Surrogate-model predictions

Formula  Theory  Remark  Ideal work of separation (W_sep) [J/m²]
tetragonal W₂B(001)/body-centered cubic Li(100) stack  surrogate r2SCAN+rVV10  -  2.46
Im-3m V(110) on Cmcm Pd3Te2(110)  surrogate r2SCAN+rVV10  -  3.89
tetragonal Ba₂CaWO₆(110)/antiferroelectric PbZrO₃(001) stack  surrogate r2SCAN+rVV10  -  2.7
C49 ZrSi₂(021)/tetragonal PtS(101) stack  surrogate r2SCAN+rVV10  this method failed a lab check: work of separation  2.06
hexagonal Cr₂AlC(0001)/tetragonal SrS₂(100) stack  surrogate r2SCAN+rVV10  this method failed a lab check: work of separation  3.4
cubic Cs₂TeCl₆(111)/post-perovskite CaPtO₃(010) stack  surrogate r2SCAN+rVV10  -  1.12
hexagonal Ru₂B₃(101̄0)/rhombohedral KLaS₂(101̄4) stack  surrogate r2SCAN+rVV10  this method failed a lab check: work of separation  1.34
quartz-type AlAsO₄(0001)/rhombohedral YOF(0001) stack  surrogate r2SCAN+rVV10  -  0.87